ML-r2SCAN predicts that Mg4Ta4InCo3Ag5 (space group C2/m) has a density of states at the Fermi energy of 0.409 per eV per atom.
ML-r2SCAN gives Ta3Mg2Cu3 (space group Immm) a density of states at the Fermi energy of 0.581 per eV per atom.
ML-r2SCAN gives LaNb5InMo2 (space group P4/nmm) a density of states at the Fermi energy of 0.90 per eV per atom.
ML-r2SCAN predicts that La4Zn3In2Co2Au5 (space group C2/m) has a density of states at the Fermi energy of 0.552 per eV per atom.
ML-r2SCAN predicts that Sr3Zr4Sb3As3Pt2 (space group Pmmm) has a density of states at the Fermi energy of 0.352 per eV per atom.
ML-r2SCAN gives Ag6ZnSb (space group P4/mmm) a density of states at the Fermi energy of 0.294 per eV per atom.
ML-r2SCAN predicts that Zr3Ti2Pd3 (space group P6_3/mcm) has a density of states at the Fermi energy of 0.90 per eV per atom.
ML-r2SCAN predicts that Ta3Fe3Te3Mo15S19 (space group Pc) has a density of states at the Fermi energy of 0.214 per eV per atom.
ML-r2SCAN predicts that Sr2Ag5In3 (space group P2_1) has a density of states at the Fermi energy of 0.364 per eV per atom.
ML-r2SCAN predicts that YbRh2P2 (space group I4/mmm) has a density of states at the Fermi energy of 0.74 per eV per atom.
ML-r2SCAN gives AlLaMgPd (space group P4mm) a density of states at the Fermi energy of 0.459 per eV per atom.
ML-r2SCAN gives AlTi4Te8 (space group C2/m) a density of states at the Fermi energy of 0.351 per eV per atom.